Estimated by a model fitted to DFT

| Compound | Method | Remark | Work of separation [J/m²] |
|---|---|---|---|
| P-4m2 AlInAs2(100) [zincblende (110)] on P21/c As2S3(010) | ML-estimated r2SCAN+rVV10 | - | 0.46 |
| R-3m Sb(0001) on I-42d CuPN2(100) | ML-estimated r2SCAN+rVV10 | this method failed a lab check: work of separation | 1.33 |
| film of K2MgH4(001) [I4/mmm] on BaSrTi2O6(110) [I4mm] [perovskite (100)] | ML-estimated r2SCAN+rVV10 | - | 1.71 |
| AgMg(110) on Si-ended V3Si(111) (A15 structure) | ML-estimated r2SCAN+rVV10 | this method has passed no lab check, and failed one on pairs that react | 2.27 |
| film of Ta5Si3(211) [I4/mcm] on BaAgSb(10-10) [P6_3/mmc] | ML-estimated r2SCAN+rVV10 | this method failed a lab check: work of separation | 1.64 |
| film of BeTe(110) [F-43m] on AgLaOS(001) [P4/nmm] | ML-estimated r2SCAN+rVV10 | - | 0.64 |
| film of MoC(10-11) [P-6m2] on CaF2(111) [Fm-3m] | ML-estimated r2SCAN+rVV10 | this method failed a lab check: work of separation | 0.68 |
| I4/mcm Nb5Ge3(101) on P63/mmc WSe2(0001) | ML-estimated r2SCAN+rVV10 | this method failed a lab check: work of separation | 0.88 |
| film of RhTe(10-10) [P6_3/mmc] on TbTe(100) [Fm-3m] | ML-estimated r2SCAN+rVV10 | - | 1.11 |
| Cmcm FeAl6(001) on P3221 CaIr2P2(10-10) | ML-estimated r2SCAN+rVV10 | this method failed a lab check: work of separation | 2.64 |
| film of TaAs(103) [I4_1md] on Nd2O2Se(0001) [P-3m1] | ML-estimated r2SCAN+rVV10 | this method failed a lab check: work of separation | 1.06 |
| Fm-3m Cu(110) on Fddd Ag2SeO4(011) | ML-estimated r2SCAN+rVV10 | this method failed a lab check: work of separation | 1.55 |